Surrogate-model predictions

Compound	Symmetry	Case	Theory	Complex binding energy (positive = bound) for neutral pair from neutral constituents [eV]
4H-SiC	P63mc	Sr on C's site next to interstitial F	estimated HSE06	3.31